Estimated by a model fitted to DFT

compound, method, remark, work of separation [J/m²]
TiPtSn(100)/TmOI(001), surrogate r²SCAN+rVV10, -, 0.5
ScGe(001)/HfO₂(001) [Pbca], surrogate r²SCAN+rVV10, this method failed a lab check: work of separation, 1.9
TiB₂(0001)/HfIr₃(100), surrogate r²SCAN+rVV10, -, 6.8
hexagonal GaN(11-20)/ThO₂(110), surrogate r²SCAN+rVV10, -, 1.3
Pm-3m CsBr(100) on Pnma SrZrO3(010), surrogate r²SCAN+rVV10, -, 0.4
CaF₂(110)/RbI(110), surrogate r²SCAN+rVV10, -, 0.3
MgS(100)/PdSe₂(001), surrogate r²SCAN+rVV10, -, 0.3
ZnGeP₂(110)/AgAlS₂(110), surrogate r²SCAN+rVV10, -, 1
hexagonal Co(10-10)/PtGe(001), surrogate r²SCAN+rVV10, -, 2.9
I-42d CuAlS2(101) on P21 HfZrO4(102) [ferroelectric hafnia (210)], surrogate r²SCAN+rVV10, -, 1.6
ZnGa₂O₄(001) with a Pb(111) overlayer, surrogate r²SCAN+rVV10, this method failed a lab check: a work of adhesion's change between two substrates, 0.8
Ni₃S₂(21-31)/tetragonal YSi₂(103), surrogate r²SCAN+rVV10, -, 1.3
TiSi(001) with an Al(001) overlayer, surrogate r²SCAN+rVV10, "this method has passed no lab check, and failed one on pairs that react", 2.2
Ca(100)/La₄Ti₃O₁₂(10-14), surrogate r²SCAN+rVV10, this method failed a lab check: work of separation, 1.4
Al₆Ge₅(10-11)/CaPtF₆(01-12), surrogate r²SCAN+rVV10, -, 3.2
CoSi₂(110)/InTaO₄(110), surrogate r²SCAN+rVV10, this method failed a lab check: work of separation, 1.6
CoSi(111)/Cd(10-10), surrogate r²SCAN+rVV10, -, 2.4
YCu₅(0001)/LiPb(11-20), surrogate r²SCAN+rVV10, -, 1.8
P63/mmc AuSn(10-10) on P-3m1 SiTe2(0001), surrogate r²SCAN+rVV10, -, 0.6
Ti₂O₃(0001)/NdMg₂(111), surrogate r²SCAN+rVV10, -, 2.2
SrHg(110)/SrHfO₃(010), surrogate r²SCAN+rVV10, this method failed a lab check: work of separation, 1.1
TiAl(001)/HfTe₂(0001), surrogate r²SCAN+rVV10, -, 1.8
NbIr(110)/RaF₂(111), surrogate r²SCAN+rVV10, this method failed a lab check: work of separation, 1.2
MnPt(110)/Pt₃Ge₂(001), surrogate r²SCAN+rVV10, -, 2.8
Pnma YF3(010) on Pa-3 SrN2O6(110), surrogate r²SCAN+rVV10, -, 0.4
TiSe₂(0001)/CdTe(111)B, surrogate r²SCAN+rVV10, this method failed a lab check: work of separation, 0.4
NbSe₂(0001)/NiTe₂(0001), surrogate r²SCAN+rVV10, -, 0.4
RuO₂(101)/NdGa₂(0001), surrogate r²SCAN+rVV10, -, 4.3
SrHg(110)/Co₂MnSi(110), surrogate r²SCAN+rVV10, -, 2.3
I4/mcm Co2B(101) on F-43m HoAuSn(110), surrogate r²SCAN+rVV10, this method failed a lab check: work of separation, 3.1
IrSi(101)/Zr₂InN(0001), surrogate r²SCAN+rVV10, -, 4.6
Pnma SrV2O6(100) on P-3m1 PtS2(0001), surrogate r²SCAN+rVV10, -, 0.2